the cubic ZrRh3(110)/tetragonal SnO2(100) interface was studied in ML-r2SCAN+rVV10, where its interface dipole equals -2.1 eV. the rhombohedral Sb2Te3(0001)/orthorhombic CaH2(100) interface was studied in ML-r2SCAN+rVV10, where its interface dipole equals 0.0 eV. the cubic KBr(100)/hexagonal MoS2(0001) interface was studied in ML-r2SCAN+rVV10, where its interface dipole equals -0.2 eV. Within ML-r2SCAN+rVV10, the tetragonal YSi2(103)/rhombohedral TlSbTe2(0001) interface is found to have an interface dipole of 0.5 eV. Within ML-r2SCAN+rVV10, the hexagonal SrPd5(10-10)/cubic Si(100) interface is found to have an interface dipole of 0.5 eV. Within ML-r2SCAN+rVV10, the cubic MgS(100)/cubic TlBr(110) interface is found to have an interface dipole of 0.1 eV. Within ML-r2SCAN+rVV10, the hexagonal Ru(10-10)/zircon-type TaBO4(100) interface is found to have an interface dipole of -0.4 eV. Within ML-r2SCAN+rVV10, the cubic NaCl(110)/SrHfN2(01-12) (R-3m) interface, fit 2 is found to have an interface dipole of 0.2 eV. Within ML-r2SCAN+rVV10, the monoclinic HgCdO2(100)/monoclinic LuTaO4(11-1) interface is found to have an interface dipole of -1.1 eV. the HfO2(010) (Pbca)/cubic Y2O3(110) interface was studied in ML-r2SCAN+rVV10, where its interface dipole equals 2.5 eV. the orthorhombic SrSi6N8(010)/orthorhombic Si2N2O(110) interface was studied in ML-r2SCAN+rVV10, where its interface dipole equals 0.3 eV. the orthorhombic BaPdS2(110)/cubic LaP(100) interface was studied in ML-r2SCAN+rVV10, where its interface dipole equals -0.6 eV. Within ML-r2SCAN+rVV10, the monoclinic Te2O5(10-1)/cubic ThO2(111) interface is found to have an interface dipole of 1.2 eV. Within ML-r2SCAN+rVV10, the cubic ZnGa2O4(100)/cation-ordered rock-salt Li3NbO4(100) interface is found to have an interface dipole of 1.2 eV. the tetragonal Sr4As2O(001)/orthorhombic SiSe2(010) interface was studied in ML-r2SCAN+rVV10, where its interface dipole equals -0.4 eV. the cubic BAs(110)/hexagonal Al5C3N(0001) interface was studied in ML-r2SCAN+rVV10, where its interface dipole equals 0.6 eV. the D03 LaMg3(100)/cubic AlSb(110) interface was studied in ML-r2SCAN+rVV10, where its interface dipole equals -1.3 eV. Fm-3m Rb2PbCl6(111) on R-3c Al2O3(11-23) was studied in ML-r2SCAN+rVV10, where its interface dipole equals -0.6 eV. Within ML-r2SCAN+rVV10, the trirutile-type MgTa2O6(101)/monoclinic CaGa4O7(100) interface is found to have an interface dipole of -0.4 eV. C2/m CuAl(11-2) on F-43m InP(110) was studied in ML-r2SCAN+rVV10, where its interface dipole equals -0.1 eV. the tetragonal Zr3GeO8(001)/rhombohedral KErTe2(0001) interface was studied in ML-r2SCAN+rVV10, where its interface dipole equals 1.5 eV. Within ML-r2SCAN+rVV10, the face-centered cubic Pt(100)/scheelite-type SrZnF4(101) interface is found to have an interface dipole of 0.4 eV. Fdd2 Sr3P4(110) on Cmc21 Rb2S3(100) was studied in ML-r2SCAN+rVV10, where its interface dipole equals -0.6 eV. Within ML-r2SCAN+rVV10, P42/mnm SnO2(101) on Fd-3m C(111) is found to have an interface dipole of 0.1 eV. Within ML-r2SCAN+rVV10, the monoclinic In2Ge2O7(010)/cubic InAs(100) interface is found to have an interface dipole of 0.2 eV. P-4m2 Si3Ge(110) [diamond structure (100)] on Fm-3m CaO(100) was studied in ML-r2SCAN+rVV10, where its interface dipole equals 3.1 eV. the matlockite-type PbBrF(001)/hexagonal GaN(10-10) interface was studied in ML-r2SCAN+rVV10, where its interface dipole equals 0.0 eV. Within ML-r2SCAN+rVV10, the rhombohedral KPrS2(10-14)/trigonal SiO2(10-10) interface is found to have an interface dipole of -2.5 eV. Within ML-r2SCAN+rVV10, the orthorhombic Ru4Si3(001)/γ-Sr2GeSe4(100) interface is found to have an interface dipole of 1.3 eV. Within ML-r2SCAN+rVV10, the cubic LaAlO3(110)/cubic BN(111)B interface, fit 2 is found to have an interface dipole of -1.7 eV. the orthorhombic SrBi2Ta2O9(100)/tetragonal FeF2(101) interface was studied in ML-r2SCAN+rVV10, where its interface dipole equals 1.0 eV. Within ML-r2SCAN+rVV10, the tetragonal CdSnP2(110)/orthorhombic PdP2O6(210) interface is found to have an interface dipole of -2.4 eV.